Machine-learning estimates, not calculations

Pmn21 AgCd2GaS4(100) on P3121 BiPO4(10-10)
functional: surrogate r²SCAN+rVV10
work of separation: 0.86 J/m²

trigonal Sm<sub>2</sub>O<sub>2</sub>Se(01-11)/tetragonal Rb<sub>2</sub>HgO<sub>2</sub>(101)
functional: surrogate r²SCAN+rVV10
work of separation: 0.43 J/m²

P-31m SrSb2O6(10-11) on P63/mmc InSe(0001)
functional: surrogate r²SCAN+rVV10
work of separation: 0.32 J/m²

orthorhombic Co<sub>2</sub>Si(001)/rhombohedral RbYS<sub>2</sub>(11-20)
functional: surrogate r²SCAN+rVV10
remark: this method failed a lab check: work of separation
work of separation: 1.23 J/m²